{"formula": "Sc2PdZn5", "sg": "Cmcm", "xc": "ML-DFT-r2SCAN", "minimum unscreened ħω_p over polarizations [eV]": 2.9}
{"formula": "Ca2Pt6LaSi", "sg": "R-3m", "xc": "ML-DFT-r2SCAN", "minimum unscreened ħω_p over polarizations [eV]": 2.7}
{"formula": "LaPd2Co2", "sg": "P4/nmm", "xc": "ML-DFT-r2SCAN", "minimum unscreened ħω_p over polarizations [eV]": 2.6}
{"formula": "Cu5MgIn2", "sg": "I41/amd", "xc": "ML-DFT-r2SCAN", "minimum unscreened ħω_p over polarizations [eV]": 8.0}
{"formula": "ScZn15Ga4", "sg": "C2/m", "xc": "ML-DFT-r2SCAN", "minimum unscreened ħω_p over polarizations [eV]": 4.8}
{"formula": "Nb2FeMn", "sg": "P4/mmm", "xc": "ML-DFT-r2SCAN", "minimum unscreened ħω_p over polarizations [eV]": 4.4}
{"formula": "SiP2", "sg": "P63/mmc", "xc": "ML-DFT-r2SCAN", "minimum unscreened ħω_p over polarizations [eV]": 1.5}
{"formula": "Hf2Mn9Zn", "sg": "P4/mmm", "xc": "ML-DFT-r2SCAN", "minimum unscreened ħω_p over polarizations [eV]": 1.7}
{"formula": "CaFe3Sn2", "sg": "P63/mmc", "xc": "ML-DFT-r2SCAN", "minimum unscreened ħω_p over polarizations [eV]": 2.9}
{"formula": "La6Si7B4Pt7", "sg": "R-3m", "xc": "ML-DFT-r2SCAN", "minimum unscreened ħω_p over polarizations [eV]": 1.6}
{"formula": "ordered ScPtGa1.5Al0.5", "sg": "Cm", "xc": "ML-DFT-r2SCAN", "minimum unscreened ħω_p over polarizations [eV]": 3.5}
{"formula": "Eu2TaGe", "sg": "I4/mmm", "xc": "ML-DFT-r2SCAN", "minimum unscreened ħω_p over polarizations [eV]": 1.4}
{"formula": "Sr10Li2Ga4PdRh", "sg": "Amm2", "xc": "ML-DFT-r2SCAN", "minimum unscreened ħω_p over polarizations [eV]": 1.4}
{"formula": "AlAgTe6Pd4", "sg": "C2", "xc": "ML-r2SCAN+rVV10", "minimum unscreened ħω_p over polarizations [eV]": 1.7}
{"formula": "InGe3Te4", "sg": "P4/mmm", "xc": "ML-r2SCAN+rVV10", "minimum unscreened ħω_p over polarizations [eV]": 2.8}
{"formula": "SrPdNi2", "sg": "Cm", "xc": "ML-DFT-r2SCAN", "minimum unscreened ħω_p over polarizations [eV]": 2.1}